Estimates for ideal, clean interfaces

At the ML-predicted r2SCAN+rVV10 level, oP10-CrB4(101) on a fcc Au(100) substrate shows an interfacial work of separation of 2.86 J/m2.